Surrogate-model predictions

formula	symmetry	system	method	result
anatase TiO₂	-	complex formed by Ca at the Ti position and Si at the O position	ML-predicted HSE06	binding energy Eb for Ca_Ti⁻² + Si_O⁺² ⇌ (Ca_Ti-Si_O)⁰ (isolated defects minus complex) 0.88 eV
4H-SiC	-	complex formed by P at the Si position and interstitial Na	estimated HSE06	binding energy Eb for P_Si⁺¹ + Naᵢ⁺¹ + 2 e⁻ ⇌ (P_Si-Naᵢ)⁰ (isolated defects minus complex) 0.29 eV
cubic diamond (C)	-	complex formed by an Au substitutional and interstitial Fe	ML-predicted HSE06	binding energy Eb for neutral defects (isolated defects minus complex) 5.48 eV
2H-WSe₂	-	complex formed by S at the Se position and Te at the Se position	ML-predicted HSE06	binding energy Eb for n-type limit, EF = Ec (isolated defects minus complex) 0 eV
β-Si₃N₄	-	complex formed by In at the Si position and P at the Si position	estimated HSE06	binding energy Eb for In_Si⁻¹ + P_Si⁻³ ⇌ (In_Si-P_Si)⁻⁴ (isolated defects minus complex) -1.21 eV
Ge	-	complex formed by interstitial C and interstitial H	estimated HSE06	binding energy Eb for Cᵢ⁻¹ + Hᵢ⁺¹ ⇌ (Cᵢ-Hᵢ)⁰ (isolated defects minus complex) 2.3 eV
bixbyite In₂O₃	-	complex formed by S at the O position and interstitial F	surrogate HSE06	binding energy Eb for n-type limit, EF = Ec (isolated defects minus complex) 0.26 eV
rhombohedral LaAlO₃	-	complex formed by Ca at the Al position and Fe at the Al position	surrogate HSE06	binding energy Eb for Ca_Al⁰ + Fe_Al⁺² ⇌ (Ca_Al-Fe_Al)⁺² (isolated defects minus complex) 0.37 eV
CuAu-I ordered In₀.₅Ga₀.₅As	P4̄m2	complex formed by Zr at the Ga position and interstitial F, ordered mixed crystal	ML-estimated HSE06	binding energy Eb for Zr_Ga⁺¹ + Fᵢ⁻¹ ⇌ (Zr_Ga-Fᵢ)⁰ (isolated defects minus complex) 0.66 eV
h-BN	P6₃/mmc	complex formed by As at the B position and C at the N position	estimated HSE06	binding energy Eb for As_B⁰ + C_N⁻¹ ⇌ (As_B-C_N)⁻¹ (isolated defects minus complex) 0.92 eV
monoclinic HfO₂	P2₁/c	complex formed by Nb at the Hf position and Nb at the Hf position	ML-predicted HSE06	binding energy Eb for Nb_Hf⁰ + Nb_Hf⁺¹ ⇌ (Nb_Hf-Nb_Hf)⁺¹ (isolated defects minus complex) 0.11 eV
monoclinic ZrO₂	-	complex formed by Al at the Zr position and P at the Zr position	ML-HSE06	binding energy Eb for Al_Zr⁻¹ + P_Zr⁻¹ ⇌ (Al_Zr-P_Zr)⁻² (isolated defects minus complex) 0.28 eV
hexagonal La₂O₃	-	complex formed by Hf at the La position and Mn at the La position	ML-HSE06	binding energy Eb for n-type limit, EF = Ec (isolated defects minus complex) 0.11 eV
Si	-	complex formed by a Be substitutional and a Ge substitutional	ML-predicted HSE06	binding energy Eb for neutral defects (isolated defects minus complex) -0.01 eV
Si2N2O	Cmc21	Lu on Si's site next to interstitial C	ML-estimated HSE06	binding energy Eb for EF = Ev + Eg/2 (isolated defects minus complex) 0.7 eV
wurtzite ZnO	P63mc	As on O's site next to Li on Zn's site	ML-estimated HSE06	binding energy Eb for As_O⁺¹ + Li_Zn⁻¹ ⇌ (As_O-Li_Zn)⁰ (isolated defects minus complex) 1.14 eV
zincblende ZnS	F4̄3m	complex formed by Be at the Zn position and interstitial C	surrogate HSE06	binding energy Eb for neutral defects (isolated defects minus complex) 0.91 eV
alpha-quartz GeO₂	-	complex formed by N at the O position and interstitial Cl	ML-estimated HSE06	binding energy Eb for N_O⁻¹ + Clᵢ⁰ ⇌ (N_O-Clᵢ)⁻¹ (isolated defects minus complex) 0.99 eV
cassiterite (SnO₂)	-	complex formed by In at the Sn position and Li at the Sn position	ML-predicted HSE06	binding energy Eb for neutral defects (isolated defects minus complex) 1.22 eV
beta-Ga₂O₃	-	complex formed by Lu at the Ga position and S at the O position	ML-predicted HSE06	binding energy Eb for EF = Ev + Eg/2 (isolated defects minus complex) -0.38 eV
HfSiO4	I41/amd	P on Si's site next to Zn on Hf's site	ML-HSE06	binding energy Eb for n-type limit, EF = Ec (isolated defects minus complex) -1.9 eV
low quartz (SiO₂)	-	complex formed by Ag at the Si position and C at the Si position	ML-predicted HSE06	binding energy Eb for Ag_Si⁻³ + C_Si⁰ ⇌ (Ag_Si-C_Si)⁻³ (isolated defects minus complex) 0.98 eV
GaSb	-	complex formed by interstitial H and interstitial N	surrogate HSE06	binding energy Eb for Hᵢ⁺¹ + Nᵢ⁻¹ ⇌ (Hᵢ-Nᵢ)⁰ (isolated defects minus complex) 1.33 eV
wurtzite AlN	P63mc	Fe on Al's site next to interstitial C	ML-estimated HSE06	binding energy Eb for EF = Ev + Eg/2 (isolated defects minus complex) 1.06 eV
cuprite Cu₂O	-	complex formed by F at the O position and interstitial Li	estimated HSE06	binding energy Eb for p-type limit, EF = Ev (isolated defects minus complex) -0.48 eV
monoclinic ordered Hf₀.₅Zr₀.₅O₂	Pc	complex formed by As at the Zr position and Br at the O position, ordered mixed crystal	surrogate HSE06	binding energy Eb for n-type limit, EF = Ec (isolated defects minus complex) 1.19 eV
c-BAs	-	complex formed by Ag at the B position and interstitial O	ML-predicted HSE06	binding energy Eb for neutral defects (isolated defects minus complex) 0.54 eV
tetragonal SrTiO₃	I4/mcm	complex formed by Mo at the Ti position and interstitial Cr	ML-HSE06	binding energy Eb for Mo_Ti⁺² + Crᵢ⁺¹ ⇌ (Mo_Ti-Crᵢ)⁺³ (isolated defects minus complex) -0.04 eV
GaAs	-	complex formed by N at the As position and Ti at the Ga position	surrogate HSE06	binding energy Eb for p-type limit, EF = Ev (isolated defects minus complex) 0.04 eV
molybdenite (MoS₂)	P6₃/mmc	complex formed by Br at the S position and interstitial Cr	ML-HSE06	binding energy Eb for n-type limit, EF = Ec (isolated defects minus complex) 0.09 eV
cubic Sc2O3	Ia-3	vacancy of Sc next to interstitial vanadium (V, which isn't a vacancy)	ML-estimated HSE06	binding energy Eb for n-type limit, EF = Ec (isolated defects minus complex) 0.88 eV
alpha-Al2O3	R-3c	Mo on Al's site next to Nb on Al's site	estimated HSE06	binding energy Eb for Mo_Al⁺² + Nb_Al⁺² ⇌ (Mo_Al-Nb_Al)⁺⁴ (isolated defects minus complex) -1.49 eV